Rough figures, taken from calculations and perturbed at random

monoclinic hafnium dioxide [P2₁/c], W substituting for Hf / approximate HSE / (1+/2+) level's depth below the conduction band minimum 3.03 eV